These calculated values have been blurred a little, so none is exact

## AlAs (space group F-43m), S migration by the interstitial mechanism, zinc-blende, charge 0
approximate HSE06 results
migration barrier (in all three dimensions): 1.46 eV

## diamond-cubic Ge, interstitial vanadium diffusion, +1 charge state, unpaired electrons: 4
approximate HSE06 results
migration barrier (in all three dimensions): 0.97 eV

## monoclinic HfZrO4 (space group No. 7), titanium atom occupying a hafnium lattice site adjacent to an aluminum atom occupying a hafnium lattice site, ordered arrangement of the alloy atoms
approximate HSE06 results
remark: Al_Hf–Ti_Hf can rearrange into a lower defect
binding energy (positive if they attract) (Al_Hf(-1) + Ti_Hf(-1) → Al_Hf–Ti_Hf(-2)): -0.22 eV

## wurtzite GaN (space group P63mc), In on Ga's site next to P on N's site
approximate HSE06 results
binding energy (positive if they attract) (In_Ga(0) + P_N(0) → In_Ga–P_N(0)): -0.07 eV

## β-Ga2O3, Zr_{i} migration, +4 charge state
approximate r²SCAN results
remark: In r2SCAN a form with the displaced host atom further from the guest, or the host further rearranged, lies up to 0.2 eV below the lowest compact form
migration barrier (along [0 1 0]): 1.56 eV

## m-ZrO2, carbon atom occupying an oxygen lattice site
approximate HSE06 results
transition level above valence band (+3/-2): 2.98 eV

## o-HfO2 (space group No. 29), zirconium atom occupying a hafnium lattice site adjacent to a strontium atom occupying a hafnium lattice site
approximate HSE06 results
remark: the host may rearrange around Sr_Hf–Zr_Hf(+1); the host may rearrange around Sr_Hf(+1)
binding energy (positive if they attract) (Sr_Hf(+1) + Zr_Hf(0) → Sr_Hf–Zr_Hf(+1)): 0.51 eV

## wurtzite ZnO, zinc-site vacancy adjacent to a tin atom occupying a zinc lattice site
approximate HSE06 results
binding energy (positive if they attract) (Sn_Zn(+2) + v_Zn(-2) → Sn_Zn–v_Zn(0)): 2.59 eV

## cubic In2O3, zirconium atom occupying an indium lattice site adjacent to a carbon atom occupying an oxygen lattice site
approximate HSE06 results
remark: C_O–Zr_In(+7) may not be converged; the host may rearrange around C_O–Zr_In(+5); C_O–Zr_In(+5) may not be converged
transition level below conduction band (+7/+5): 1.43 eV

## BAs (space group F-43m), Hf migration by the interstitial mechanism, zinc-blende, charge +2
approximate r²SCAN results
migration barrier (in all three dimensions): 2.2 eV

## anatase (TiO2), hydrogen interstitial adjacent to an yttrium atom occupying a titanium lattice site
approximate HSE06 results
transition level above valence band (+1/0): 0.78 eV

## diamond cubic Si (space group No. 227), sulfur on a lattice site adjacent to boron on a lattice site
approximate HSE06 results
binding energy (positive if they attract) (Fermi level at the conduction band's bottom): 0.43 eV

## alpha-Al2O3, copper interstitial adjacent to a carbon atom occupying an oxygen lattice site
approximate HSE06 results
remark: a level of C_O–Cu_i may be missing
binding energy (positive if they attract) (C_O(0) + Cu_i(+1) → C_O–Cu_i(+1)): 1.33 eV

## tetragonal HfSiO4 (space group No. 141), oxygen divacancy
approximate HSE06 results
transition level above valence band (0/-2): 5.17 eV

## hexagonal La2O3, Fe_{i} migration, +1 charge state, unpaired electrons: 3
approximate r²SCAN results
migration barrier (within the (0 0 1) plane): 1.04 eV

## 4H-SiC (space group P63mc), Ga on Si's site next to interstitial C
approximate HSE06 results
binding energy (positive if they attract) (between neutral defects): 2.26 eV

## CuAu-I ordered InGaAs2 (space group No. 115), zinc atom occupying a gallium lattice site adjacent to a zinc atom occupying a gallium lattice site, ordered arrangement of the alloy atoms
approximate HSE06 results
binding energy (positive if they attract) (Fermi level at mid-gap): -0.37 eV

## ZrSiO4 (space group I41/amd), La on Zr's site next to P on Si's site
approximate HSE06 results
transition level above valence band (0/-2): 5.98 eV

## zinc-blende GaAs, V_{As}-mediated P_{As} diffusion, -1 charge state
approximate r²SCAN results
migration barrier (in all three dimensions): 2.26 eV

## rhombohedral LaAlO3 (space group R-3c), Mg on Al's site next to a vacancy of La
approximate HSE06 results
remark: the host may rearrange around Mg_Al–v_La(+1); a lower state of Mg_Al–v_La(+1) may be missing; the host may rearrange around Mg_Al–v_La(0)
transition level above valence band (+1/0): 0.39 eV

## cubic Y2O3 (space group No. 206), oxygen self-interstitial adjacent to a germanium atom occupying an yttrium lattice site
approximate HSE06 results
remark: Ge_Y–O_i(-1) is lower with its parts further apart
transition level above valence band (-1/-3): 4.14 eV

## rock-salt MgO, boron atom occupying a magnesium lattice site adjacent to a boron atom occupying a magnesium lattice site
approximate HSE06 results
transition level above valence band (0/-1): 5.63 eV

## ordered crystalline InGaZnO4, Fe_{i} migration, +3 charge state, unpaired electrons: 5
approximate HSE06 results
migration barrier (along [0 1 0]): 0.96 eV

## zinc-blende InP (space group No. 216), indium-site vacancy adjacent to a tin atom occupying an indium lattice site
approximate HSE06 results
remark: Sn_In–v_In can rearrange into a lower defect
transition level above valence band (-1/-2): 0.24 eV

## alpha-quartz GeO2, hydrogen interstitial adjacent to a phosphorus atom occupying a germanium lattice site
approximate HSE06 results
binding energy (positive if they attract) (Fermi level at the host's own trapped hole's level): -0.7 eV

## diamond-cubic C, V_{C}-mediated As_{C} diffusion, -1 charge state
approximate r²SCAN results
remark: r2SCAN's barrier changed by -0.77 eV from the smaller supercell to the larger, so it may not be converged in the cell's size
migration barrier (in all three dimensions): 8.52 eV

## wurtzite AlN (space group No. 186), carbon atom occupying a nitrogen lattice site
approximate HSE06 results
remark: C_N(+4) may not be converged
transition level below conduction band (+4/+1): 6.13 eV

## β-Si3N4, oxygen atom occupying a nitrogen lattice site adjacent to a carbon atom occupying a silicon lattice site
approximate HSE06 results
remark: the host may rearrange around O_N(0)
binding energy (positive if they attract) (between neutral defects): 2.8 eV

## bixbyite Sc2O3, He_{i} migration, neutral
approximate r²SCAN results
migration barrier (in all three dimensions): 1.43 eV

## α-quartz SiO2 (space group No. 154), nitrogen atom occupying an oxygen lattice site adjacent to a germanium atom occupying a silicon lattice site
approximate HSE06 results
binding energy (positive if they attract) (Ge_Si(0) + N_O(+1) → Ge_Si–N_O(+1)): -0.05 eV

## wurtzite BeO, hydrogen interstitial adjacent to a boron atom occupying a beryllium lattice site
approximate HSE06 results
binding energy (positive if they attract) (Fermi level at the valence band's top): -0.65 eV

## rutile SnO2, oxygen-site vacancy adjacent to a nitrogen atom occupying an oxygen lattice site
approximate HSE06 results
remark: N_O–v_O(+6) may not be converged; the host may rearrange around N_O–v_O(+6); N_O(+4) may not be converged; the host may rearrange around N_O(+4)
binding energy (positive if they attract) (N_O(+4) + v_O(+2) → N_O–v_O(+6)): -1.84 eV